Machine-learning estimates, not calculations

{"compound": "β-Ga2O3", "system": "pair made of a fluorine substitutional on oxygen and a molybdenum substitutional on gallium", "method": "ML-predicted HSE06", "E_b (energy released on pairing) for Fermi level at the host's own trapped hole's level [eV]": -1.34}
{"compound": "β-Si3N4", "space_group": "P63/m, no. 176", "system": "diffusion of interstitial magnesium, net charge 0", "method": "ML-estimated r2SCAN", "migration barrier [eV]": 0.34}
{"compound": "2H-WSe2", "system": "pair made of iron at an interstitial site and oxygen at an interstitial site", "method": "surrogate HSE06", "E_b (energy released on pairing) for (Fe_i–O_i)•• formed from Fe_i•• + O_i× [eV]": 0.34}
{"compound": "monoclinic HfO2", "space_group": "P21/c, no. 14", "system": "diffusion of interstitial aluminum, singly positive", "method": "estimated r2SCAN", "migration barrier [eV]": 2.56}